| Formula | Space group | Case | Functional | Ionization potential [eV] |
|---|---|---|---|---|
| SrSn4S5 | I4/mmm, tetragonal | (001) surface, from the bulk band edges | ML-r2SCAN+rVV10 | 3.94 |